At the ML-BEEF-vdW, on RPBE's structures level, the (0001) surface of Mg14NbBi in P-6m2 shows an E_ads(C) from BEEF-vdW of 2.70 eV.
According to ML-r²SCAN, the (001) surface of Ti3CSe3 in P21/m has a r2SCAN E_ad(CO) of -0.70 eV.
At the ML model of the study of adsorption in HSE06+D4 (starting from r²SCAN+rVV10's structures) level, the (0001) surface of TiVO3 in R-3 shows a ΔE_ads of O (HSE06-D4) of -0.83 eV.
At the ML model of the study of adsorption in HSE06 (starting from r²SCAN's structures) level, the (11-2) surface of InTi4N5 in C2/m shows a HSE06 adsorption energy of H of -0.34 eV.
According to an ML model of the study of adsorption in HSE06 (starting from r²SCAN's structures), the (110) surface of ScZrRu2 in Fm-3m has an E_ads of CO (HSE06) of -2.74 eV.
According to ML-RPBE, the (310) surface of PaGeV2O8 in Cmc21 has a *CO adsorption energy ΔE from RPBE of -0.51 eV.
According to an ML model of the study of adsorption in HSE06 (starting from r²SCAN's structures), the (001) surface of MgPd2Si2 in Cmcm has a HSE06 adsorption energy of H of -0.20 eV.
At the ML-RPBE level, the (001) surface of ZnPd2 in Fddd shows a RPBE-calculated hydrogen adsorption energy ΔE_H* of -0.20 eV.
According to an ML model of the study of adsorption in HSE06+D4 (starting from r²SCAN's structures), the (0001) surface of Ba2SrLi6Ga6Ge8 in R-3m has a ΔE_ads(OH) at the HSE06-D4 level of -1.24 eV.
At the ML-RPBE level, the (100) surface of Zr7WN8 in Fm-3m shows a RPBE-calculated carbon adsorption energy ΔE_C* of 1.97 eV.
According to an ML model of the study of adsorption in HSE06+D4 (starting from r²SCAN's structures), the (001) surface of W2TiSi3 in P4mm has a ΔE_ads of O (HSE06-D4) of -1.09 eV.
According to ML-RPBE, the (211) surface of MnCuAuZn in F-43m has a RPBE-calculated oxygen adsorption energy ΔE_O* of -0.14 eV.